Surrogate-model predictions

{"compound": "CaF2", "space_group": "Fm-3m", "system": "Ga on Ca's site next to Na on Ca's site", "method": "estimated HSE06", "E_bind (positive if bound) for Ga_Ca[+] + Na_Ca[0] → (Ga_Ca-Na_Ca)[+] [eV]": 0.34}